{"compound": "PuCrCsO6", "space_group": "#74", "method": "ML-HSE06 hybrid DFT", "estimated energy gap [eV]": 1.42}
{"compound": "V2Sm2O7", "space_group": "#227", "method": "ML-HSE06 hybrid DFT", "remark": "4f levels left out", "estimated energy gap [eV]": 2.14}
{"compound": "PClF2", "space_group": "#29", "method": "ML-HSE06 hybrid DFT", "estimated energy gap [eV]": 6.20}
{"compound": "Al8SbP7", "space_group": "F-43m", "method": "ML-DD-RSH-CAM with spin-orbit coupling", "estimated energy gap [eV]": 1.70}